Approximate values from a learned model for known or invented materials

Crystal & Method & Remark & Effective metal work function [eV] \\
\hline
Sr gate on a-Al$_{2}$O$_{3}$, with 7 O/nm² at the interface & ML-r²SCAN & a learned potential made the glass; this method failed a lab check & 3.23 \\
crystalline Nb$_{3}$YN$_{4}$ gate on a-HfSiO$_{4}$ & ML-r²SCAN & a learned potential made the glass; this method failed a lab check & 3.89 \\
IrZn gate on a-HfO$_{2}$ & ML-r²SCAN & a learned potential made the glass; this method failed a lab check & 4.02 \\
Mo$_{3}$Sc gate on a-SiO$_{2}$ & ML-r²SCAN & a learned potential made the glass; this method failed a lab check & 3.54 \\
Co$_{3}$Mg gate on a-HfO$_{2}$ & ML-r²SCAN & a learned potential made the glass; this method failed a lab check & 3.53 \\
Nb$_{3}$Pt gate on a-ZrO$_{2}$, with 2 O/nm² at the interface & ML-r²SCAN & a learned potential made the glass; this method failed a lab check & 3.95 \\
Pt3Cu on amorphous Al2O3 & ML-r²SCAN & a learned potential made the glass; this method failed a lab check & 5.16 \\
NiPb gate on a-ZrO$_{2}$, with 7 O/nm² at the interface & ML-r²SCAN & a learned potential made the glass; this method failed a lab check & 4.85 \\
CoSn on amorphous HfO2 & ML-r²SCAN & a learned potential made the glass; this method failed a lab check & 4.35 \\
Mn$_{3}$Be gate on a-ZrO$_{2}$ & ML-r²SCAN & a learned potential made the glass; this method failed a lab check & 4.11 \\
crystalline Fe$_{3}$Pt gate on a-HfO$_{2}$ & ML-r²SCAN & a learned potential made the glass; this method failed a lab check & 4.54 \\
Mo$_{3}$Si gate on a-Al$_{2}$O$_{3}$, with 2 O/nm² at the interface & ML-r²SCAN & a learned potential made the glass; this method failed a lab check & 4.33 \\
Ga$_{3}$Pb gate on a-SiO$_{2}$ & ML-r²SCAN & a learned potential made the glass; this method failed a lab check & 4.04 \\
PtY gate on a-ZrO$_{2}$ & ML-r²SCAN & a learned potential made the glass; this method failed a lab check & 3.61 \\
crystalline Ti$_{3}$Ni gate on a-ZrO$_{2}$, with 2 O/nm² at the interface & ML-r²SCAN & a learned potential made the glass; this method failed a lab check & 3.59 \\
Tl$_{3}$Ga gate on a-HfSiO$_{4}$ & ML-r²SCAN & a learned potential made the glass; this method failed a lab check & 4.03 \\
Nb$_{3}$Tl gate on a-SiO$_{2}$ & ML-r²SCAN & a learned potential made the glass; this method failed a lab check & 4.06 \\
FeMo gate on a-Al$_{2}$O$_{3}$ & ML-r²SCAN & a learned potential made the glass; this method failed a lab check & 4.09 \\
Au$_{3}$Pt gate on a-HfO$_{2}$ & ML-r²SCAN & a learned potential made the glass; this method failed a lab check & 5.02 \\
largely disordered CoY gate on a-HfO$_{2}$, with 2 O/nm² at the interface & ML-r²SCAN & a learned potential made the glass; this method failed a lab check & 3.43 \\
Au$_{3}$La gate on a-HfO$_{2}$ & ML-r²SCAN & a learned potential made the glass; this method failed a lab check & 3.61 \\
NbHf gate on a-HfSiO$_{4}$ & ML-r²SCAN & a learned potential made the glass; this method failed a lab check & 3.98 \\
Ru3Ti on amorphous HfO2 & ML-r²SCAN & a learned potential made the glass; this method failed a lab check & 4.16 \\
largely disordered TaZr on amorphous Al2O3 with 4.5 O/nm² between them & ML-r²SCAN & a learned potential made the glass; this method failed a lab check & 3.65 \\